Surrogate-model predictions for materials that may not exist.

[ML-r2SCAN] Ti7Mo7N17 (space group P42/nmc): resistivity ρ at 300 K = 106 micro-ohm cm
[ML-r2SCAN] zirconium titanium thallium carbide Zr₄Ti₂Tl₆C₃ (space group P1̄): resistivity ρ at 300 K = 33.4 micro-ohm cm
[ML-r2SCAN] Sr-Rh-Bi compound Sr₆RhBi₂ (space group P6̄2m): resistivity ρ at 300 K = 126 micro-ohm cm
[ML-r2SCAN] Sr-Ta-Os compound SrTa₂Os₂ (space group I4/mmm): resistivity ρ at 300 K = 36.0 micro-ohm cm